## Be(0001) on IrSi(011) (MnP structure)
ML-r2SCAN+rVV10 results
remark: this method failed a lab check
work of separation: 2.87 J/m²

## YVO4(100)/Cd(0001) interface
ML-r2SCAN+rVV10 results
remark: this method failed a lab check
work of separation: 0.47 J/m²

## BaWO4(101)/Ce(001) interface
ML-r2SCAN+rVV10 results
remark: this method failed a lab check
work of separation: 0.81 J/m²

## LaInO3(001)/Al(111) interface
ML-r2SCAN+rVV10 results
remark: this method failed a lab check
work of separation: 1.81 J/m²

## Sb(0001) on BaO-ended BaZrO3(001) (cubic perovskite structure)
ML-r2SCAN+rVV10 results
remark: this method failed a lab check
work of separation: 0.31 J/m²

## CaTiO3(001)/Ni(111) interface
ML-r2SCAN+rVV10 results
remark: this method failed a lab check
work of separation: 1.31 J/m²

## MgTiO3(10−14)/Bi(0001) interface
ML-r2SCAN+rVV10 results
remark: this method failed a lab check
work of separation: 0.34 J/m²

## RuSi(110)/Ni(111) interface
ML-r2SCAN+rVV10 results
remark: this method failed a lab check
work of separation: 4.22 J/m²

## diamond-type C(001)/Mo(110) interface
ML-r2SCAN+rVV10 results
remark: this method failed a lab check
work of separation: 4.42 J/m²

## NbSi2(11−21)/Ni(111) interface
ML-r2SCAN+rVV10 results
remark: this method failed a lab check
work of separation: 4.32 J/m²

## O-terminated PdCoO2(0001)/NiAl(110) interface
ML-r2SCAN+rVV10 results
remark: this method failed a lab check
work of separation: 3.31 J/m²

## BaO-terminated BaZrO3(001)/W(110) interface
ML-r2SCAN+rVV10 results
remark: this method failed a lab check
work of separation: 1.01 J/m²

## Sr(001) on Ta-ended Ta2B(001) (CuAl2 structure)
ML-r2SCAN+rVV10 results
remark: this method failed a lab check
work of separation: 1.74 J/m²

## LiAlO2(100)/Nb(110) interface
ML-r2SCAN+rVV10 results
remark: this method failed a lab check
work of separation: 1.00 J/m²

## VSi-terminated V3Si(001)/K(110) interface
ML-r2SCAN+rVV10 results
remark: this method failed a lab check
work of separation: 1.09 J/m²

## CaWO4(112)/Ca(111) interface
ML-r2SCAN+rVV10 results
remark: this method failed a lab check
work of separation: 1.37 J/m²

## Ta-terminated Ta2B(001)/Pd(001) interface
ML-r2SCAN+rVV10 results
remark: this method failed a lab check
work of separation: 5.69 J/m²

## N-terminated Ta2N(0001)/Pt3Sn(111) interface
ML-r2SCAN+rVV10 results
remark: this method failed a lab check
work of separation: 1.71 J/m²

## Mo2B(101)/Au(111) interface
ML-r2SCAN+rVV10 results
remark: this method failed a lab check
work of separation: 3.34 J/m²

## corundum-type Al2O3(01−12)/Sb(0001) interface
ML-r2SCAN+rVV10 results
remark: this method failed a lab check
work of separation: 0.38 J/m²

## CeO2(110)/Ni(111) interface
ML-r2SCAN+rVV10 results
remark: this method failed a lab check
work of separation: 1.75 J/m²

## CaSnO3(001)/Ta(110) interface
ML-r2SCAN+rVV10 results
remark: this method failed a lab check
work of separation: 3.91 J/m²

## W2B(101)/NiAl(110) interface
ML-r2SCAN+rVV10 results
remark: this method failed a lab check
work of separation: 4.05 J/m²

## β-silicon nitride-type Si3N4(0001)/Cu(111) interface
ML-r2SCAN+rVV10 results
remark: this method failed a lab check
work of separation: 1.70 J/m²